Machine-learning estimates, not calculations

Calculations on the Nb–vacancy pair moving on the Be sublattice in wurtzite beryllia (charge state +1) with surrogate r2SCAN yield a migration barrier of 2.72 eV.

Calculations on Ni diffusing interstitially in anatase titania (charge state +4) with surrogate r2SCAN yield a migration barrier of 1.13 eV.

With surrogate r2SCAN, we obtain for C migration by the interstitial mechanism in Ge [Fd-3m] (diamond-cubic, charge +2) a migration barrier of 0.65 eV.

Calculations on the Re–vacancy pair moving on the Si sublattice in 3C-silicon carbide (charge state -2) with ML-estimated r2SCAN yield a migration barrier of 3.61 eV.

With ML-predicted HSE06, we obtain for vanadium diffusing interstitially in bulk 2H-molybdenum disulphide (charge state +2) a migration barrier of 1.43 eV.

With ML-predicted HSE06, we obtain for Br migration by the vacancy mechanism in SnO2 [P42/mnm] (rutile, on O's site, paired with a vacancy of O, charge +1) a migration barrier of 3.2 eV.

With estimated r2SCAN, we obtain for the Sn–vacancy pair moving on the Zr sublattice in rock-salt zirconium mononitride a migration barrier of 3.76 eV.

With surrogate HSE06, we obtain for N migration by the interstitial mechanism in HfO2 [P21/c] (monoclinic, charge -1) a migration barrier of 2.04 eV.

With ML-predicted r2SCAN, we obtain for the Cu–vacancy pair moving on the N sublattice in WC-type tantalum mononitride a migration barrier of 4.71 eV.

Calculations on Ga migration by the interstitial mechanism in YF3 [Pnma] (orthorhombic, charge +1) with ML-r2SCAN yield a migration barrier of 0.97 eV.

With surrogate r2SCAN, we obtain for the B–vacancy pair moving on the Zn sublattice in wurtzite zinc(II) oxide (charge state -1) a migration barrier of 2.06 eV.

Calculations on Mo migration by the interstitial mechanism in ZrO2 [P21/c] (monoclinic, charge +3) with ML-predicted HSE06 yield a migration barrier of 2.57 eV.